Estimates, from a fitted model

Columns: ML-estimated incompressibility [GPa]; ML-estimated Young's modulus [GPa]
Tb0.1Ho0.9, 41.1 63
SmPt₁.₆Pd₀.₄C₂, 170 150
KLiF2, 41.9 59
Ge₇Ru₃, 158 182
Cr₂Se₄Pb, 61 68
CdSb₂O₄, 43.9 47.8
AlN₄, 75 144
benitoite-type BaTiGe₃O₉, 100 126
NaC₁₀, 103 185
LaAl₀.₄₆Ni₄.₅₄, 132 157
Zn₂OF₂, 117 115
In₃P₀.₆₁Te₀.₃₉, 41.6 49.8
W₂ZnAl₂S₈, 70 94
Co2Te, 74 81
NSeV, 61 84
Nb5.9Ni7.1, 213 223
Al₀.₁₅Zr₀.₈₅Ru, 190 229
Ta₀.₈₅W₀.₁₅B, 315 536
MnAsCo0.5Ru0.5, 112 155
SbAl₂O₅, 165 250
Ir₂Cr₄O, 236 277
ReCaH₉, 29.4 50
Sn2Mo, 117 166
Ru0.1Co0.9O2, 91 116